According to ML-r²SCAN with HSE06 band edges, Zn_{Ge} in tetragonal zinc germanium diphosphide in I-42d, no. 122 (remark: further charges may be stable) has a charge-state transition level (0/-1) under the CBM of 1.73 eV.
According to ML-r²SCAN+U, monoclinic Ti3GeO7 in P21/m, no. 11 has a phonon free energy Fph(1000 K) of -198 meV atom⁻¹.
According to ML-DFT-r2SCAN, tetragonal Y4ZnCa2Ge3 in P-4m2, no. 115 has an interband contribution to ε2 at 1.5 eV of 17.3.
According to ML-DFT-r2SCAN, monoclinic AuMg11Ba in C2/m, no. 12 has a crystal binding energy relative to isolated atoms of 1.96 eV per atom.